Estimated by a model fitted to DFT

{"compound": "film of hexagonal Hf2S(10-12) on zircon-type HfSiO4(101)", "method": "ML-estimated r2SCAN+rVV10", "remark": "this method failed a lab check: work of separation", "work of separation W_sep [J/m^2]": 2.07}
{"compound": "film of ZrSi2-type HfGe2(010) on tetragonal BaMoO4(112)", "method": "ML-estimated r2SCAN+rVV10", "remark": "this method failed a lab check: work of separation", "work of separation W_sep [J/m^2]": 1.09}